Machine-learning estimates for known or invented materials (not first-principles results)

Crystal	Symmetry	Method	Elastic constant (C33) [GPa]
Y3CoAl3Cu2	P3m1	ML-r2SCAN	127
NaVO3 (sodium vanadium trioxide)	Pnma	ML-r2SCAN	64
P5Ni4Au	P4/m	ML-r2SCAN	277
SrGa2As2	P6_3/mmc	ML-r2SCAN+rVV10	115